Learned estimates of DFT results for real and hypothetical materials (not calculations):

ordered HfPdSn0.5Ge0.5 (Pm); ML-r²SCAN; hole mass: 0.6 m_e
Rb2Ba3Cu2Se2S10 (C2/m); ML-r2SCAN+rVV10; hole mass: 2.2 m_e
Ba7Np3Tl9PbS20 (P2_1/c); ML-r2SCAN+rVV10; hole mass: 2.1 m_e
CaZn2O3 (Cmc2_1); ML-r²SCAN; hole mass: 2.8 m_e
CdMnAl4S8 (Aem2); ML-r2SCAN+rVV10; hole mass: 8 m_e
CaN(InO3)2 (P-1); ML-r2SCAN+U; hole mass: 8 m_e
MgLu2O4 (C2/c); ML-r²SCAN; hole mass: 3 m_e
C6H7BrO3 (P2_1); ML-r2SCAN+rVV10; hole mass: 6 m_e
C6H6IN5 (P21); ML-r2SCAN+rVV10; hole mass: 7 m_e
C16H15N3 (P-1); ML-r2SCAN+rVV10; hole mass: 8 m_e
Mg3H2F4 (C2); ML-HSE06 with spin-orbit coupling where it matters, averaged at 300 K, over all directions; mean hole mass in HSE06: 3.1 mₑ
(BF3)(PF3) (P1); ML-r2SCAN+rVV10; hole mass: 6 m_e
Ba2PuSe5 (Pnma); ML-r²SCAN; hole mass: 1.6 m_e
HfNiGe (F-43m); ML-HSE06 with spin-orbit coupling where it matters, averaged at 300 K, over all directions; mean hole mass in HSE06: 0.6 mₑ
C6H10Br2HgN2S4 (P-1); ML-r2SCAN+rVV10; hole mass: 6 m_e
KBi5Te8 (P-6m2); ML-HSE06 with spin-orbit coupling where it matters, averaged at 300 K, over all directions; mean hole mass in HSE06: 0.6 mₑ
sodium germanide (P2_1/c); ML-r2SCAN+rVV10; hole mass: 0.8 m_e
ordered Ca2Ge0.5Si0.5 (P4/mmm); ML-r²SCAN; hole mass: 1.4 m_e
InAlTe2ICl (P3m1); ML-r2SCAN+rVV10; hole mass: 0.9 m_e
NaSrYH6 (P-6); ML-r²SCAN; hole mass: 1.7 m_e
lithium hexahydroxoplatinate(IV) (P4/mbm); ML-r²SCAN; hole mass: 2.9 m_e
Ag2GeMo5O18 (R3); ML-r²SCAN; hole mass: 12 m_e
K2Pt(IO3)6 (R-3); ML-r²SCAN; hole mass: 8 m_e
ZrB6H16 (P-1); ML-r2SCAN+rVV10; hole mass: 2.7 m_e
Sr3Te2O9 (P6_3/mmc); ML-r²SCAN; hole mass: 2.2 m_e
Rb2VCl5 (Fmm2); ML-r2SCAN+U+rVV10; hole mass: 12 m_e
ordered KTe0.5S1.5 (P2_1/c); ML-r2SCAN+rVV10; hole mass: 4 m_e
Ba2Hf2TeWO12 (P-1); ML-r2SCAN+U; hole mass: 6 m_e
Na2CdSnTe2S2 (Fmm2); ML-HSE06 with spin-orbit coupling where it matters, averaged at 300 K, over all directions; mean hole mass in HSE06: 0.6 mₑ
Tl2CuCoCl6 (P-1); ML-r2SCAN+U+rVV10; hole mass: 1.5 m_e
C15H12Bi4O4 (P-1); ML-r2SCAN+rVV10; hole mass: 2.6 m_e
RbAg2TaTe4 (I-42m); ML-r2SCAN+rVV10; hole mass: 0.5 m_e